According to ML-r²SCAN shifted to the HSE06 gap, the francium neptunium fluoride FrNpF6 (R-3) has an Abbe value of 62.1.
At the ML-r²SCAN shifted to the HSE06 gap level, RbAlBP2O8(OH) (P2_1/c) shows an Abbe value of 93.
At the ML-r²SCAN+rVV10 shifted to the HSE06 gap level, the sodium vanadium tungsten sulfide NaVW2S6 (P6_3/mcm) shows an Abbe value of 6.9.
At the ML-r²SCAN+U shifted to the HSE06 gap level, SrMnSn2Pb2Se5O5 (P1) shows an Abbe value of 8.9.